Surrogate-model predictions

[ML-predicted r2SCAN] SiC, +3 state of interstitial W atoms, 4H: migration barrier = 2.19 eV
[ML-estimated HSE06] baddeleyite-type HfO2, Li-on-Hf substitution directly beside substitutional N on the O site: energy lowering upon pairing, Li_Hf(-1) + N_O(+2) → Li_Hf–N_O(+1) = 3.67 eV
[ML-HSE06] alpha-Al2O3, Si on the Al sublattice next to the Si_O substitutional defect: binding energy associated with Si_Al(-1) + Si_O(-2) → Si_Al–Si_O(-3) = 1.65 eV